Calculated results with some random noise added

According to approximate DFT-HSE06, Li incorporated on the Ga sublattice in beta-Ga2O3 (C2/m) has a (0/−) level's depth below the conduction band minimum of 2.64 eV. According to approximate DFT-HSE06, a Ga–Sn defect pair (Ga_Si–Sn_Si) in quartz (O2Si) (P3221) (remark: the host may rearrange around Ga_Si–Sn_Si(+1)) has a donor ionization energy (+/0) of 7.6 eV. At the approximate DFT-HSE06 level, a B–Cl defect pair (B_C–Cl_C) in 4H-CSi shows a (2+/+) level's depth below the conduction band minimum of 1.13 eV. At the approximate DFT-HSE06 level, a Zn–Zr defect pair (Zn_Al–Zr_Al) in wurtzite AlN shows a donor ionization energy (+/0) of 5.48 eV. According to approximate DFT-HSE06, Al on Si's site next to a vacancy of O in ZrSiO4 (I41/amd) has a (−/2−) level's depth below the conduction band minimum of 0.23 eV. According to approximate DFT-HSE06, O incorporated on the P sublattice in zinc-blende InP (F-43m) has a donor ionization energy (+/0) of -0.07 eV. According to approximate DFT-HSE06, a Nb–vacancy defect pair (Nb_Hf–V_O) in monoclinic HfO2 has a (0/−) level's depth below the conduction band minimum of 0.78 eV. At the approximate DFT-HSE06 level, an As–P defect pair (As_Te–P_Te) in zinc-blende CdTe (F-43m) (remark: a lower state of As_Te–P_Te(+1) may be missing) shows a (+/2−) level's depth below the conduction band minimum of 0.71 eV.